# Properties predicted by machine learning for possibly hypothetical materials

[ML-r2SCAN] amorphous Fe55Ti24B21 (remark: a learned potential made the glass): formation energy E_f = -0.1 eV/atom
[ML-r2SCAN] Ba3Zn4Sn6Au4 (C2/m): G = 24 GPa
[ML-r2SCAN+rVV10] LiGa4GeCa3 (P-43m), (100) face: surface energy = 0.9 J/m²
[ML-r2SCAN] Pa5Gd3Pr2Ra10O30 (P21212): hole effective mass = 4 mₑ